Crystal  Theory  Remark  Result
a-Ga30Sb13Se20Si12Te25  ML-r2SCAN+D3  a learned potential made the glass  estimated gap without tail states 1.44 eV
amorphous Si64Y21Sr15 oxide  ML-HSE06  a learned potential made the glass  estimated bandgap with tail states 5.68 eV
amorphous As65In24Sb11  ML-HSE06  a learned potential made the glass  estimated gap without tail states 1.67 eV
a-Si0.62Sc0.23Ta0.15O1.96  ML-r²SCAN  a learned potential made the glass  estimated bandgap with tail states 4.11 eV
a-La0.57Si0.43O1.715  ML-HSE06  a learned potential made the glass  estimated bandgap with tail states 5.60 eV
a-Si0.75Sc0.25OxNy (N/(N+O) = 0.14)  ML-HSE06  a learned potential made the glass  estimated bandgap with tail states 4.69 eV
a-Al0.66Ta0.21Ti0.13OxNy (N/(N+O) = 0.39)  ML-r²SCAN  a learned potential made the glass  estimated bandgap with tail states 2.39 eV
amorphous Si72Ta28 oxide  ML-r²SCAN  a learned potential made the glass  estimated bandgap with tail states 4.21 eV
a-Si0.8Al0.18Sc0.02OxNy (N/(N+O) = 0.37)  ML-r²SCAN  a learned potential made the glass  estimated bandgap with tail states 3.38 eV
amorphous Si74Al21Y5 oxynitride with 26% N  ML-HSE06  a learned potential made the glass  estimated bandgap with tail states 4.75 eV
a-Si0.62La0.28Ti0.1OxNy (N/(N+O) = 0.36)  ML-r²SCAN  a learned potential made the glass  estimated bandgap with tail states 2.39 eV
a-As30Si15Te55  ML-r2SCAN+D3  a learned potential made the glass  estimated gap without tail states 1.15 eV
a-Sb22Te78  ML-r2SCAN+D3  a learned potential made the glass  estimated gap without tail states 0.85 eV
a-Si0.78Ta0.22OxNy (N/(N+O) = 0.37)  ML-r²SCAN  a learned potential made the glass  estimated bandgap with tail states 2.35 eV
amorphous Sr52Si34Ta14 oxynitride with 18% N  ML-HSE06  a learned potential made the glass  estimated bandgap with tail states 4.16 eV
a-Si0.51Al0.47Sr0.02OxNy (N/(N+O) = 0.23)  ML-r²SCAN  a learned potential made the glass  estimated bandgap with tail states 3.62 eV
a-Si0.7W0.3O2.3  ML-HSE06  a learned potential made the glass  estimated bandgap with tail states 4.55 eV
a-Y0.46Ge0.35Mg0.15Al0.04O1.6  ML-r²SCAN  a learned potential made the glass  estimated bandgap with tail states 3.96 eV
a-Sb35Te65  ML-r2SCAN+D3  a learned potential made the glass  estimated gap without tail states 0.91 eV
a-Ge8Se83Si9  ML-HSE06  a learned potential made the glass  estimated gap without tail states 2.41 eV
amorphous Ta36Si36Ti28 oxynitride with 37% N  ML-HSE06  a learned potential made the glass  estimated bandgap with tail states 3.04 eV
a-Si0.6Al0.36Ta0.04O1.84  ML-HSE06  a learned potential made the glass  estimated bandgap with tail states 5.62 eV
a-Si0.69Y0.31OxNy (N/(N+O) = 0.37)  ML-r²SCAN  a learned potential made the glass  estimated bandgap with tail states 3.56 eV
amorphous Mg54As46 oxynitride with 11% N  ML-HSE06  a learned potential made the glass  estimated bandgap with tail states 4.05 eV